Crystal  Symmetry  Theory  Static relative permittivity
Ta2NbGa3P6S3O36  P-1, no. 2  ML-r²SCAN  8
BaH2  Pbca, no. 61  ML-r2SCAN and HSE06  11
Ba10Ta6Ti6Mn3O40  P-1, no. 2  ML-r2SCANh  57
Sc2Ge3B3RhO15  P2_1/c, no. 14  ML-r²SCAN  11
C9H7N3OS  P-1, no. 2  ML-r2SCAN and r2SCAN+rVV10  4.3
Ba2Sc2Se5  C2/c, no. 15  ML-r2SCANh  17
Ba3Sr4Y4Se13  P2_1/c, no. 14  ML-r2SCAN and r2SCAN+rVV10  14
SrWO4  P-1, no. 2  ML-r2SCAN and HSE06  8
MgCdS2  Pmn21  ML-r²SCAN  8
Li3PO4  Pmn2_1, no. 31  ML-r2SCANh  5.2
SrMoAs2O7  P2_1/c, no. 14  ML-r2SCAN+U and PBEsol+U  10
Cd2FeSbO6  P2_1/c, no. 14  ML-r²SCAN  23
MgAl2GeN4  P2_1, no. 4  ML-r²SCAN  8
Y24O33(TaO4)2  P222, no. 16  ML-r²SCAN  16
CsFeF3  C2/m, no. 12  ML-r2SCAN+U and HSE06  7
Cu3(CO3)2(OH)2  Pnma, no. 62  ML-r2SCAN and HSE06  6.4